According to ML-r2SCAN+rVV10, monoclinic NbNpTe4 [P2/m, #10] has a spin polarization of the current of -18 %. At the ML-r2SCAN+rVV10 level, triclinic Cu2PF [P-1, #2] shows a spin polarization of the current of 6 %. According to ML-r2SCAN meta-GGA, tetragonal IrFe15Nb14Zr2Y7 [I4/mmm, #139] has a spin polarization of the current of 8 %. According to ML-r2SCAN meta-GGA, monoclinic IrV5 [C2/m, #12] has a spin polarization of the current of -9 %. At the ML-r2SCAN+U level, tetragonal V4BaF12 [I4/mmm, #139] shows a spin polarization of the current of 100 %. According to ML-r2SCAN meta-GGA, MnGe2 [I4/mmm] has a spin polarization of the current of 26 %. At the ML-r2SCAN+U level, rhombohedral Ni3HgCs2F12 [R-3m, #166] shows a spin polarization of the current of 100 %. According to ML-r2SCAN meta-GGA, trigonal Ag2Fe7 [P-3m1, #164] has a spin polarization of the current of 76 %. According to ML-r2SCAN meta-GGA, orthorhombic IrY2Ba6 [Immm, #71] has a spin polarization of the current of 1 %. At the ML-r2SCAN meta-GGA level, tetragonal Ir12MnAs3 [P4/mmm, #123] shows a spin polarization of the current of 8 %. According to ML-r2SCAN meta-GGA, InMnP [Ima2] has a spin polarization of the current of 18 %. At the ML-r2SCAN+U level, CuCoPtO6 [C2/c] shows a spin polarization of the current of -96 %. According to ML-r2SCAN meta-GGA, orthorhombic Ir2MnMgO6 [Cmmm, #65] has a spin polarization of the current of 15 %. According to ML-r2SCAN meta-GGA, Ni2Zn [C2/m] has a spin polarization of the current of 49 %. At the ML-r2SCAN meta-GGA level, tetragonal Ag3Ni12Si [P4/mmm, #123] shows a spin polarization of the current of 44 %. According to ML-r2SCAN meta-GGA, tetragonal AlCo2ZrC [P4/mmm, #123] has a spin polarization of the current of 14 %. At the ML-r2SCAN meta-GGA level, orthorhombic Sn2AgCuV [Pmmm, #47] shows a spin polarization of the current of -1 %. According to ML-r2SCAN meta-GGA, rhombohedral Fe8VMg3 [R3m, #160] has a spin polarization of the current of 60 %. According to ML-r2SCAN meta-GGA, orthorhombic Zn21Ni3Ge7Rh9 [Pmma, #51] has a spin polarization of the current of 11 %. At the ML-r2SCAN meta-GGA level, orthorhombic NiCrIn [Amm2, #38] shows a spin polarization of the current of 8 %. At the ML-r2SCAN meta-GGA level, tetragonal Rh3Pt2Cr [I41/amd, #141] shows a spin polarization of the current of 7 %. At the ML-r2SCAN meta-GGA level, tetragonal Sn4V5 [I4/mmm, #139] shows a spin polarization of the current of -3 %. According to ML-r2SCAN meta-GGA, tetragonal VZr [P4/nmm, #129] has a spin polarization of the current of 1 %. At the ML-r2SCAN meta-GGA level, rhombohedral CuRu3Sr2 [R-3m, #166] shows a spin polarization of the current of 6 %.